Surrogate-model predictions

crystal, theory, remark, result
Pm-3m LuMg(110)/F-43m ZnTe(110) interface, ML-predicted r²SCAN+rVV10, this method failed a lab check: work of separation, work per unit area to separate the interface into two free surfaces 1.62 J m⁻²
Pt(111) on a Li2O(110) substrate, ML-predicted r²SCAN+rVV10, this method failed a lab check: a work of adhesion's change between two substrates, reversible work per unit area to separate the interface into two free surfaces 1.39 J m⁻²
Pnnm FeAs2(010) on F-43m LiZnP(110), ML-predicted r²SCAN+rVV10, -, work per unit area to separate the interface into two free surfaces 0.67 J m⁻²
Pm-3m NiAl(110) on Fm-3m Pb(111), ML-predicted r²SCAN+rVV10, -, work per unit area to separate the interface into two free surfaces 1.67 J m⁻²